Al9V4Ga3Cu2Pt6 (R-3m)
functional: ML-r2SCAN+D4
calculated density: 8.99 g/cc

Cs3KRb4Ag4F24 (I-42m)
functional: ML-r2SCAN
calculated density: 4.18 g/cc

ordered CdTe0.8Se0.2 (Imm2)
functional: ML-r2SCAN+rVV10
calculated density: 5.73 g/cc

TaNbIr (I4mm)
functional: ML-r2SCAN
calculated density: 15.6 g/cc